Values estimated by a neural network for real and hypothetical materials.

crystal & space group & functional & ħω_p (intraband, unscreened) [eV] \\
\hline
tetragonal ScTiZn₄Al₂ & I4₁/amd & ML-DFT-r2SCAN & 4.07 \\
tetragonal MoMnAu₂ & P4/mmm & ML-DFT-r2SCAN & 4.99 \\
trigonal MgAg₃Ga₇ & P3m1 & ML-DFT-r2SCAN & 6.53 \\
SrCa2Bi3B6O18 & I-4 & ML-DFT-r2SCAN & 1.19 \\
orthorhombic BaCu₂Ge & Pmmn & ML-DFT-r2SCAN & 3.14 \\
monoclinic La₂Pd₂As & C2/m & ML-r²SCAN+rVV10 & 2.03 \\
rhombohedral Li₂Zn₈InAg₂Sn₃ & R3̄m & ML-DFT-r2SCAN & 5.67 \\
orthorhombic HfSc₄TaGe₆Pt₆ & Pmmm & ML-DFT-r2SCAN & 2.50 \\
cubic Hf₂RuSn & Fm3̄m & ML-DFT-r2SCAN & 3.51 \\
Ca3ErSc6Pd5Ru5 & P4/nmm & ML-DFT-r2SCAN & 3.97 \\
orthorhombic V₅Ru & Cmmm & ML-DFT-r2SCAN & 5.90 \\
tetragonal HfTi₂AuAl & P4/mmm & ML-DFT-r2SCAN & 2.50 \\
RaCuBi3 & Pmn21 & ML-r²SCAN+rVV10 & 3.67 \\
trigonal CaAl₄Zn₆Ag₃ & P3̄1m & ML-DFT-r2SCAN & 5.45 \\
ScMo2 & I4/mmm & ML-DFT-r2SCAN & 4.90 \\
Cu2Pt4AuSi3 & P-4m2 & ML-DFT-r2SCAN & 5.44 \\
monoclinic Hf₂TiRu₂ & C2/m & ML-DFT-r2SCAN & 3.29 \\
tetragonal Sr₁₆Sn₂₁Ge₃Bi₈Pt₂₈O₄ & I4̄m2 & ML-DFT-r2SCAN & 3.03 \\
NbTaC2 & R-3m & ML-DFT-r2SCAN & 7.39 \\
CuZrSnS4 & Imma & ML-DFT-r2SCAN & 2.53 \\
trigonal Y₃Ir₂Zn₉ & P3̄m1 & ML-DFT-r2SCAN & 3.56 \\
tetragonal CaGa₆Al₂ & P4/nmm & ML-DFT-r2SCAN & 6.51 \\
trigonal Pt₃SbBi₅ & P31m & ML-r²SCAN+rVV10 & 4.55 \\
orthorhombic VTeFeRh & Pmmm & ML-DFT-r2SCAN & 3.41 \\